Estimated by a model fitted to DFT

1. baddeleyite-type HfO2, Nb_Hf-Nb_Hf complex: estimated HSE06 (remark: shallow levels aren't counted) -1/-2 thermodynamic level (from VBM) 4.8 eV